Estimated by a model fitted to DFT

We ran estimated r2SCAN+rVV10 on the Hf5Ge3(0001)/AlP(111)A interface (remark: this method failed a lab check: work of separation) and found that its interface separation energy is 2.67 J/m^2.
When the cubic TaN(100)/Ti6O(10-10) interface is calculated with estimated r2SCAN+rVV10, the interface separation energy is 3.42 J/m^2.
When P4/mmm BaNb4O6(001) on Cmcm CrB(111) is calculated with estimated r2SCAN+rVV10, the interface separation energy is 1.96 J/m^2.
When the LiGa(110)/KPrO2(10-14) interface is calculated with estimated r2SCAN+rVV10 (remark: this method failed a lab check: work of separation), the interface separation energy is 0.7 J/m^2.